Machine-learning estimates, not calculations

potassium hexachloroplatinate (110)/strontium fluoride (110) was studied in estimated r²SCAN+rVV10, where its work of separation equals 0.2 J/m².
Within estimated r²SCAN+rVV10, P4/nmm Ta2Se(001) on P63/mmc Ta2AlC(0001) is found to have a work of separation of 1.8 J/m².